amorphous B23Sb11Se66 was studied in ML-r2SCAN+rVV10 (remark: a learned potential made the glass), where its Young's modulus (Y) equals 18.1 GPa.

SiO₂/HfO₂ (amorphous, oxide dipole layer with Ca/Sn = 75/25) was studied in ML-DFT-r2SCAN (remark: a learned potential made the glass; this method failed a lab check; the HfO2 is largely crystalline), where its Vth change equals -0.691 V.